ML-DFT-r2SCAN predicts that the HfN2Zn(110) surface (space group I-42d) has an ionisation energy of 4.42 eV. ML-r2SCAN+rVV10 predicts that a stack of two Bi2Te monolayers (remark: this method failed a lab check) has a separation energy per unit area of 0.341 J m-2. ML-r2SCAN on a learned potential's paths gives O vacancy migration in La2OSi (space group P4/nmm) (path: the easiest) an E_mig of 1.95 eV. ML-r2SCAN+U gives CaCoLaO4 (space group P4/nmm) a shear elastic modulus of 86 GPa. ML-r2SCAN+rVV10 predicts that a C15 YNi2(111)/orthorhombic Sb2Se3(100) stack (remark: this method failed a lab check) has a work of separation per unit area of 2.90 J m-2. ML-DFT-HSE06 gives interstitial K in KGeNbO5 (space group Pnma) (remark: further charges may be stable) a (0/1-) level relative to the valence band maximum of 4.67 eV. ML-HSE06 with spin–orbit coupling gives Zn0.9375Cd0.0625Se/Al0.625Ga0.375As0.25P0.75 on a (001) GaAs substrate (remark: this method failed a lab check) a conduction band discontinuity ΔEc (positive if higher in the second layer) of 0.01 eV. ML-DFT-r2SCAN gives AsCrCsH3Pt (space group Fm-3m) an electronic part of the relative permittivity (εel) of 9.2. ML-r2SCAN+U gives Cu2HO5V (space group P212121) a shear elastic modulus of 33.4 GPa. ML-DFT-r2SCAN gives amorphous Te39Nb29Bi20Ta12 oxide (remark: a learned potential made the glass) a static dielectric constant of 24.9. ML-r2SCAN+U gives BO2Rb (space group P63/mmc) a formation energy per atom of -2.46 eV per atom. ML-HSEsol predicts that Cd2Sb2Sr (space group Pnma) has a formation energy per atom of -0.58 eV per atom.